All results below come from a machine-learned surrogate that estimates what the named method would give; none is a calculation or measurement. Some random noise has been added.

Modelling a single Br atom replacing Si adjacent to a single Au atom replacing Si in Si (Fd-3m) with estimated HSE06, one finds that the complex binding energy (sum of the two neutral formation energies minus that of the neutral pair) is 2.7 eV.
Checked the estimated HSE06 neutral-state binding energy for a single Si atom replacing S as a nearest neighbour of one Pt atom in place of a host Zn atom in ZnS (F-43m) and got 4.47 eV.
For a complex of one As atom in place of a host O atom and substitutional Be on the Sn site at nearest-neighbour separation in litharge-type SnO (remark: all defects neutral), we find the estimated HSE06 pairwise binding energy to be about 0.58 eV.
In the estimated HSE06 description of the N-on-Si substitution as a nearest neighbour of Sn at a site normally held by Ge in SiGe, ordered as zinc blende (the real alloy is random), the binding energy (energy released when two neutral defects form a neutral pair) is about 1.1 eV.
Within estimated HSE06, the complex binding energy (sum of the two neutral formation energies minus that of the neutral pair) for the 1NN complex of interstitial Ta with interstitial Zr in Y2O3 comes to about 1.09 eV.
According to estimated HSE06, the neutral-pair binding energy for a pair of adjacent defects in ZnO comprising Pd occupying one Zn site and a single Zn vacancy equals 2.4 eV.
As for the Cu3Au(111)-on-Al-ended 211 MAX-type Ti2AlN(0001) interface carrying B impurities at 2.0e14 cm⁻² (remark: not checked against measurements), the work of separation (relaxed, with the impurity staying on whichever surface gives the lower energy) with estimated r2SCAN comes out at 2.5 J/m².
The predicted pair binding energy (energy of the isolated neutral defects minus that of the neutral pair) for the first-neighbour pair formed by Y substituting for Si and Co on the Si sublattice in Si, using estimated HSE06, is about 2.00 eV.
When a substitutional B atom at the buried interface of Ti3Pt5-covered Si(110) (remark: an idealized interface) is treated with estimated r2SCAN, the interfacial segregation energy is -0.7 eV.
Checked the estimated r2SCAN dopant segregation energy for a single Ga atom replacing Ge at an interface site in the Zr2Si/Ge(111) stack (remark: an idealized interface) and got -0.7 eV.
With estimated HSE06, the binding energy (neutral pair relative to its separate neutral parts, positive if bound) for Ru at an interstitial site next to an interstitial H atom in HfO2 (P21/c) is 1.5 eV.
Checked the estimated r2SCAN relaxed separation energy per unit area for Sb(0001) bonded to V-ended SrVO3(001) (cubic perovskite structure) with a sheet density of 4.9e14 O atoms per cm² in between (remark: not checked against measurements) and got about 0.1 J/m2.
For the Sn-on-Ge substitution at an interface site in the Ta5Sb4/Ge(111) stack (remark: an idealized interface), the estimated r2SCAN interface segregation energy is 0.0 eV.
Question: For one Mo atom in an interstitial position directly beside a single Mo atom replacing Ga in zinc-blende GaSb, what is the pairing energy (isolated neutral defects minus neutral pair, positive if bound) in estimated HSE06? Answer: 1.85 eV.
Density functional theory with estimated HSE06 puts the binding energy (neutral pair relative to its separate neutral parts, positive if bound) for the nearest-neighbour pair of the Ag interstitial and an extra Mo atom between lattice sites in rutile GeO2 at 0.8 eV.
